Machine-learning estimates, not calculations

hexagonal K<sub>3</sub>Bi (0001)/cubic KCl (100) stack | ML-r2SCAN+rVV10 | separation work 0.22 J/m2
cubic Mg<sub>2</sub>Ge (110)/orthorhombic Sc<sub>2</sub>Se<sub>3</sub> (001) stack | ML-r2SCAN+rVV10 | separation work 0.81 J/m2
P63/mmc MoTe2(0001) on P-4m2 AlInAs2(001) [zincblende (100)] | ML-r2SCAN+rVV10 | separation work 0.35 J/m2
B2 TiTc (110)/trigonal Ti<sub>3</sub>O (0001) stack | ML-r2SCAN+rVV10 | separation work 4.89 J/m2
cubic TiN (100)/tetragonal CuMnAs (001) stack | ML-r2SCAN+rVV10 | separation work 1.95 J/m2
tetragonal Ta<sub>5</sub>Si<sub>3</sub> (110)/L12 ThRh<sub>3</sub> (111) stack | ML-r2SCAN+rVV10 | separation work 4.5 J/m2
Fd-3m Fe3O4(100) on Cmcm VB(010) | ML-r2SCAN+rVV10 | separation work 4.65 J/m2
P63/mmc TlInS2(0001) on Pnma YF3(101) | ML-r2SCAN+rVV10 | separation work 0.27 J/m2
orthorhombic Y<sub>4</sub>C<sub>5</sub> (010)/hexagonal NbSi<sub>2</sub> (10-10) stack | ML-r2SCAN+rVV10 | separation work 3.49 J/m2
fcc Cu (100)/trigonal SrZn<sub>2</sub>As<sub>2</sub> (10-11) stack | ML-r2SCAN+rVV10 (remark: this method failed a lab check: work of separation) | separation work 1.44 J/m2
Cmcm Pd3S(001) on P4/mmm FePd(101) | ML-r2SCAN+rVV10 | separation work 2.66 J/m2
cubic GaSb (100)/tetragonal Ba<sub>2</sub>ZrO<sub>4</sub> (001) stack | ML-r2SCAN+rVV10 | separation work 1.05 J/m2